| Crystal | Space group | Case | Theory | Remark | Result |
|---|---|---|---|---|---|
| Cd3Os/amorphous Al2O3 interface | - | - | ML-r2SCAN meta-GGA | a learned potential made the glass | W_sep (unrelaxed) 0.6 J m-2 |
| amorphous Co77Al23 oxide | - | - | ML-r2SCAN with HSE06's shift | a learned potential made the glass; this method failed a lab check | estimated Tauc gap 3.8 eV |
| Li3AuS2 | Ibam, orthorhombic | F incorporated on the S sublattice | ML-DD-RSH-CAM | further charges may be stable | (+/0) CTL above the VBM 2.0 eV |
| ZnTe | P63mc, hexagonal | H at an interstitial site, growth conditions giving the lowest defect formation energy | ML-r2SCAN with HSE06 band edges | further charges may be stable | formation energy with the Fermi level at midgap 2.1 eV |
| amorphous CaHfO3 on Si | - | - | ML-r2SCAN with hybrid band edges | a learned potential made the glass; this method failed a lab check | ΔEc (CaHfO3 relative to Si) 1.6 eV |
| β-AlGaO3/β-Al0.75Ga1.25O3 on β-Al1.5Ga0.5O3(010) | - | - | an ML model of a dielectric-dependent hybrid + SOC | this method failed a lab check | hole barrier from β-AlGaO3 into β-Al0.75Ga1.25O3 0.0 eV |
| ZnGa2SnAs4 | I-42m, tetragonal | As vacancy defect | ML-r2SCAN with HSE06 band edges | further charges may be stable | (+/0) CTL above the VBM 0.5 eV |
| amorphous As31Ge15Nb54 | - | - | ML-r2SCAN with HSE06's shift | a learned potential made the glass; this method failed a lab check | estimated Tauc gap 2.5 eV |
| Ba2CeAg2Te5 | C2/m, monoclinic | - | ML-r2SCAN+rVV10 | - | electron effective mass m* 22 mₑ |
| Y2MgZn16 | R3m | - | ML-r2SCAN meta-GGA | - | estimated band gap 0.0 eV |
| interface of β-Lu1.5In0.5O3 with β-Ga2O3, pseudomorphic on β-AlIn0.25Ga0.75O3(−201) | - | - | an ML model of a dielectric-dependent hybrid + SOC | this method failed a lab check | electron barrier from β-Lu1.5In0.5O3 into β-Ga2O3 -1.1 eV |
| amorphous Si27.8Sr7.5Zr2.2O52.5N10 | - | - | ML-r2SCAN+rVV10 | a learned potential made the glass | Young's modulus (Y) 82 GPa |
| interface of La0.5Y0.5ScO3 with SrSn0.25Ti0.75O3, pseudomorphic on BaZr0.75Sn0.25O3(001) | - | - | an ML model of a dielectric-dependent hybrid + SOC | this method failed a lab check | hole barrier from La0.5Y0.5ScO3 into SrSn0.25Ti0.75O3 -0.2 eV |
| Li-doped hcp-Co at 600 K | - | - | ML-r2SCAN meta-GGA | - | ΔG_seg at grain boundaries -0.2 eV |
| La6Sb5Te | C2/m, monoclinic | - | ML-r2SCAN+rVV10 | - | rigidity modulus 34 GPa |
| La2MgO3F2(010) surface | Cccm, orthorhombic | from the bulk band edges | ML-HSE06 hybrid DFT | - | ionization potential (IP) 6.8 eV |